Surrogate-model predictions

C [Fd-3m], Li_i-Ni_i complex by estimated HSE06 (remark: shallow levels aren't counted) → position of the +1/0 level above the VBM 3.08 eV